Estimates, from a fitted model

Columns: ML-estimated highest zone-center phonon frequency [cm-1]; ML-estimated atomic volume [Å³/atom]; ML-estimated θ_D [K]; ML-estimated bulk modulus K [gigapascals]; ML-estimated enthalpy of formation ΔH_f [eV per atom]
SmVTe4 is 257 28.8 170 37.9 -0.8
HoNO4 (I41/amd, tetragonal) is 1345 11.91 376 94 -1.8
RbB3 is 1379 15.13 502 65 -0.06
YbFe3(BO3)4 is 1309 9.74 555 169 -2.5
barium diboride is 826 18.37 372 65 -0.17
Hf2In0.25Pb0.75C is 577 17.58 306 151 -0.76
Na3MoFSe4 is 456 24.4 184 20.7 -1.2
Zn3In2O6 is 614 12.56 404 153 -1.8